Estimated by a model fitted to DFT

Q: What does surrogate r2SCAN give for Bi migration by the interstitial mechanism in Ga2O3 in C2/m (β-phase, charge +1)?
A: The migration barrier is 0.88 eV.

Task: estimate the ML-HSE06 result for a nearest-neighbor C(Al)–Mn(i) pair in AlN.
Answer: binding energy (positive if they attract) (C_Al(-3) + Mn_i(0) → C_Al–Mn_i(-3)) 3.23 eV

Task: estimate the surrogate HSE06 result for a nearest-neighbor As(C)–Cu(i) pair in diamond (C) (remark: shallow levels aren't counted).
Answer: transition level above valence band (+1/0) 2.68 eV

Q: What does ML-predicted HSE06 give for Be on Si's site next to Ge on C's site in 3C-SiC in F-43m?
A: The binding energy (positive if they attract) (between neutral defects) is 2.04 eV.